Properties predicted by machine learning for real and hypothetical materials.

WOI2 in P4_2/mmc by ML-DFT (PBEsol) → electron-phonon resistivity at 300 K 43.5 μΩ cm
AlMoC in P2_1/c by ML-DFT (PBEsol) → electron-phonon resistivity at 300 K 40.9 μΩ cm
InPdK in P-62m by ML-DFT (r2SCAN) → electron-phonon resistivity at 300 K 28.8 μΩ cm
SnAgRh2 in Fm-3m by ML-PBEsol+SOC → electron-phonon resistivity at 300 K 5.5 μΩ cm
W2ZrC2 in Immm by ML-DFT (r2SCAN) → electron-phonon resistivity at 300 K 18.9 μΩ cm
Al2Y6N in Fm-3m by ML-DFT (r2SCAN) → electron-phonon resistivity at 300 K 95 μΩ cm
InScSi2 in Pnma by ML-DFT (r2SCAN) → electron-phonon resistivity at 300 K 32.8 μΩ cm
NaMo2N3 in P63/mmc by ML-PBEsol+SOC → electron-phonon resistivity at 300 K 42.6 μΩ cm
Pd5Ge3 in Pbam by ML-DFT (r2SCAN) → electron-phonon resistivity at 300 K 46.2 μΩ cm
SnSr11Ge10O2 in P4/mmm by ML-DFT (r2SCAN) → electron-phonon resistivity at 300 K 100 μΩ cm
BiMg in I4_1/amd by ML-PBEsol+SOC → electron-phonon resistivity at 300 K 33.3 μΩ cm
Ir3AgGa2Y6Ca in P4mm by ML-PBEsol+SOC → electron-phonon resistivity at 300 K 39.0 μΩ cm
Ag2PtLa8 in C2/m by ML-DFT (r2SCAN) → electron-phonon resistivity at 300 K 147 μΩ cm
AuAg7O8 in P4/mmm by ML-DFT (r2SCAN) → electron-phonon resistivity at 300 K 40.4 μΩ cm
In7Zr3Ca21N4 in Ima2 by ML-DFT (r2SCAN) → electron-phonon resistivity at 300 K 100 μΩ cm
InRh4Ca in F-43m by ML-DFT (r2SCAN) → electron-phonon resistivity at 300 K 40.1 μΩ cm
AuTi6As2 in P-62m by ML-DFT (r2SCAN) → electron-phonon resistivity at 300 K 57 μΩ cm
Ni5InS2 in I4/mmm by ML-PBEsol+SOC → electron-phonon resistivity at 300 K 40.1 μΩ cm
Ni2Mg2Sr in I4/mmm by ML-DFT (r2SCAN) → electron-phonon resistivity at 300 K 15.2 μΩ cm
GaInHo in Pnma by ML-DFT (r2SCAN) → electron-phonon resistivity at 300 K 37.7 μΩ cm
ZnGeTe7W4 in R-3m by ML-DFT (r2SCAN) → electron-phonon resistivity at 300 K 139 μΩ cm
La9Al12Cu4Au2 in Fd-3m by ML-PBEsol+SOC → electron-phonon resistivity at 300 K 132 μΩ cm
LuTm3Be4Li3Ga in P-6m2 by ML-DFT (PBEsol) → electron-phonon resistivity at 300 K 48 μΩ cm
LuTe2 in Imma by ML-DFT (r2SCAN) → electron-phonon resistivity at 300 K 42.2 μΩ cm
Fe3AgN in Pm-3m by ML-DFT (PBEsol) → electron-phonon resistivity at 300 K 32.7 μΩ cm
Ge2InSb in P-6m2 by ML-DFT (r2SCAN) → electron-phonon resistivity at 300 K 34.3 μΩ cm
Al2MgSi2 in P-3m1 by ML-DFT (r2SCAN) → electron-phonon resistivity at 300 K 62 μΩ cm
CoTcHf2 in Fm-3m by ML-DFT (r2SCAN) → electron-phonon resistivity at 300 K 9.3 μΩ cm
Ti4GeSi4N in I4mm by ML-DFT (PBEsol) → electron-phonon resistivity at 300 K 30.2 μΩ cm
Mo5Fe6Hf in P3m1 by ML-DFT (PBEsol) → electron-phonon resistivity at 300 K 99 μΩ cm
SrLaIn4 in Cm by ML-DFT (r2SCAN) → electron-phonon resistivity at 300 K 54 μΩ cm
ordered Mg0.5Cd1.5In in Fmm2 by ML-DFT (r2SCAN) → electron-phonon resistivity at 300 K 13.0 μΩ cm